Estimated by a model fitted to DFT

gallium(III) nitride (GaN), nickel interstitial complexed with the cobalt interstitial | surrogate HSE06 | binding energy (positive if they attract) (between neutral defects) 0.32 eV
hexagonal germanium oxide, tungsten replacing germanium complexed with fluorine replacing oxygen | surrogate HSE06 | binding energy (positive if they attract) (Fermi level at the conduction band's bottom) 0.95 eV
diamond cubic Si [Fd-3m], In on Si's site next to interstitial Cl | ML-predicted HSE06 | binding energy (positive if they attract) (In_Si(-1) + Cl_i(+1) → In_Si–Cl_i(0)) 0.73 eV
beta-silicon nitride [P6₃/m], oxygen interstitial complexed with strontium replacing silicon | surrogate HSE06 | binding energy (positive if they attract) (Sr_Si(+1) + O_i(+1) → Sr_Si–O_i(+2)) 1.83 eV
monoclinic gallia, zinc replacing gallium complexed with scandium replacing gallium | estimated HSE06 | binding energy (positive if they attract) (Sc_Ga(0) + Zn_Ga(0) → Sc_Ga–Zn_Ga(0)) 0.06 eV
m-hafnium dioxide, iron interstitial complexed with the copper interstitial | ML-predicted HSE06 | binding energy (positive if they attract) (Cu_i(+2) + Fe_i(+3) → Cu_i–Fe_i(+5)) -0.98 eV
zinc telluride (ZnTe), copper interstitial complexed with tin replacing zinc | ML-HSE06 | binding energy (positive if they attract) (Fermi level at the valence band's top) -0.6 eV
wurtzite beryllia, lithium interstitial complexed with fluorine replacing oxygen | ML-HSE06 | binding energy (positive if they attract) (F_O(+1) + Li_i(+1) → F_O–Li_i(+2)) -0.96 eV
c-indium sesquioxide, oxygen-site vacancy complexed with copper replacing indium | ML-estimated HSE06 | binding energy (positive if they attract) (between neutral defects) 4.45 eV
zinc(II) selenide (ZnSe), yttrium replacing zinc complexed with carbon replacing selenium | ML-estimated HSE06 | binding energy (positive if they attract) (C_Se(0) + Y_Zn(+1) → C_Se–Y_Zn(+1)) 0.49 eV
gallium(III) phosphide (GaP), potassium interstitial complexed with nitrogen replacing phosphorus | ML-estimated HSE06 | binding energy (positive if they attract) (Fermi level at the conduction band's bottom) 0.25 eV
2H-molybdenum(IV) sulfide [P6₃/mmc], selenium replacing sulfur complexed with phosphorus replacing sulfur | estimated HSE06 | binding energy (positive if they attract) (between neutral defects) -0.04 eV